| formula | symmetry | system | theory | remark | result |
|---|---|---|---|---|---|
| P-4m2 InGaP2(100) [zincblende (110)] on P21/c Ba2Bi2O5(10-1) | - | - | ML-r2SCAN+rVV10 with HSE06 band edges | - | valence band offset of the film with respect to the substrate 1.2 eV |
| Sr2TaN3 | Cmcm | (010) surface | ML-DFT (r2SCAN) | - | surface formation energy 0.7 J/m² |
| C₁₂H₆Br₄O₄S | C2/c, monoclinic | - | ML-r2SCAN+rVV10 | - | effective mass (holes) 6 m_0 |
| Si₀.₅₅N₀.₃₃B₀.₁₂ glass (2.607 g/cm3) | - | - | ML-r2SCAN+rVV10 | a learned potential made the glass | formation energy relative to the pure elements -0.4 eV atom⁻¹ |
| molybdenum monoarsenide | P6̄m2, hexagonal | neutral missing As atom (V_As), As-rich conditions | ML-DFT (r2SCAN) | - | defect formation energy 3.3 eV |
| Al₀.₅₇Hf₀.₃Si₀.₁₃O₁.₇₁₅ glass | - | - | ML-r2SCAN+rVV10 | a learned potential made the glass | modulus of elasticity in tension 140 GPa |
| La₂GeTe | C2/c, monoclinic | - | ML-r2SCAN+rVV10 | - | elastic shear modulus 33 GPa |
| Tm₃N₂ | P3̄m1, trigonal | (0001) face | ML-r2SCAN+D4 | - | electron work function 4.2 eV |
| Hf₇Zn₁₆YO₃₂ | C2/m, monoclinic | - | ML-DFT (r2SCAN) | - | predicted band gap Eg 0.0 eV |
| Ca₂SSe | P4̄m2, tetragonal | - | ML-HSEsol | - | total (electronic + ionic) dielectric constant 6.5 |
| Zn₂OsSi | I4/mmm, tetragonal | - | ML-DFT (r2SCAN) | - | plasma energy 4.6 eV |
| As₃₈Ge₃₄S₁₁Te₁₇ glass | - | - | ML-r2SCAN+rVV10 | a learned potential made the glass | mass density ρm 4.9 g cm⁻³ |